## C4H10N2O [P-3m1, trigonal]
ML-r2SCAN+rVV10 results
single-crystal elastic constant C13: 10 GPa